Rough figures, taken from calculations and perturbed at random.

Turning to Br hopping between interstitial positions in β-trisilicon tetranitride (singly positive), the approximate DFT-HSE06 migration barrier height along [0 0 1] amounts to 0.67 eV.
The table lists the approximate DFT-r2SCAN E<sub>mig</sub> for 3D diffusion for Ar migration by the interstitial mechanism in MgO (Fm-3m, rock-salt, charge 0) as about 0.4 eV.
In the approximate DFT-HSE06 description of Fe migration by the interstitial mechanism in Y2O3 (Ia-3, bixbyite, charge 0, unpaired electrons: 2), the E<sub>mig</sub> for 3D diffusion is 0.41 eV.
For diffusion of Si-site Ga via Si vacancies in 4H-carborundum (doubly negative, unpaired electrons: 3) (remark: The lowest form has the vacancy as far from the guest as the definition allows, so they may repel, and be kept together only by the definition; At the lowest form or the saddle a carrier is only weakly bound, and spreads over much of the supercell; If the spin changes on the way, to 1 unpaired electrons, the barrier in r2SCAN could be as low as 3.64 eV; If the spin changes on the way, to 1 unpaired electrons, the barrier in HSE06 could be as low as 3.52 eV), the approximate DFT-HSE06 migration barrier in the (0 0 1) plane is about 3.85 eV.
Question: For diffusion of Ga-site Hf via Ga vacancies in β-gallia (doubly negative) (remark: r2SCAN's barrier changed by -0.35 eV from the smaller supercell to the larger, so it may not be converged in the cell's size), what is the migration barrier height along [0 1 0] in approximate DFT-r2SCAN? Answer: about 2.57 eV.
Within approximate DFT-r2SCAN, the E<sub>mig</sub> for 3D diffusion for H migration by the interstitial mechanism in TaC (Fm-3m, rock-salt) comes to 0.3 eV.
Q: What is the approximate DFT-r2SCAN migration barrier height along [0 0 1] for diffusion of Zr-site Hf via Zr vacancies in monoclinic zirconium oxide (net charge -4)? A: about 3.02 eV.
As for Ge hopping between interstitial positions in 4H-carborundum (doubly positive), the migration barrier in the (0 0 1) plane with approximate DFT-r2SCAN comes out at about 1.5 eV.
Density functional theory with approximate DFT-r2SCAN puts the migration barrier in the (0 0 1) plane for Mo hopping between interstitial positions in wurtzite zinc monoxide (triply positive, unpaired electrons: 3) (remark: In r2SCAN a form with the displaced host atom further from the guest, or the host further rearranged, lies up to 0.2 eV below the lowest compact form) at about 0.4 eV.
For the migration barrier in the (0 0 1) plane for Ti hopping between interstitial positions in bulk 2H-tungsten(IV) sulfide (doubly positive, unpaired electrons: 2) (remark: r2SCAN's barrier changed by -0.15 eV from the smaller supercell to the larger, so it may not be converged in the cell's size), the approximate DFT-r2SCAN value is 1.51 eV.
Note on diffusion of Ga-site Y via Ga vacancies in wurtzite gallium mononitride (triply negative): migration barrier in the (0 0 1) plane with approximate DFT-r2SCAN is about 2.49 eV.
We consider Ni migration by the interstitial mechanism in Al2O3 (C2/m, θ-phase, charge 0), for which the approximate DFT-r2SCAN migration barrier height along [0 1 0] is about 0.17 eV.
Approximate DFT-HSE06 predicts the E<sub>mig</sub> for 3D diffusion for S hopping between interstitial positions in diamond-cubic germanium (net charge 0) to be about 1.62 eV.
The approximate DFT-r2SCAN data give the E<sub>mig</sub> for 3D diffusion for diffusion of Rh-site Al via Rh vacancies in fcc metallic rhodium as 1.82 eV.
Within the approximate DFT-r2SCAN approximation, the E<sub>mig</sub> for 3D diffusion for Br hopping between interstitial positions in 3C-carborundum (singly negative) (remark: The final single points moved r2SCAN's barrier by -0.14 eV, so it depends on the k-points, or on which electronic state a run finds) takes the value 0.97 eV.
This section concerns Si hopping between interstitial positions in wurtzite gallium mononitride (net charge +4) (remark: In r2SCAN another form that isn't compact lies up to 0.1 eV below the one that the barrier counts from), whose migration barrier in the (0 0 1) plane in approximate DFT-r2SCAN is 1.48 eV.
Based on approximate DFT-r2SCAN, the migration barrier height along [1 -1 0] for Co hopping between interstitial positions in rutile germanium oxide (triply positive) (remark: At the highest saddle the closed shell isn't the lowest electronic state; If the spin changes on the way, to 4 unpaired electrons, the barrier in r2SCAN in the smaller cell could be as low as 1.75 eV; If the spin changes on the way, to 2 unpaired electrons, the barrier in r2SCAN could be as low as 1.59 eV; If the spin changes on the way, to 2 unpaired electrons, the barrier in HSE06 could be as low as 1.46 eV) is estimated at about 2.9 eV.
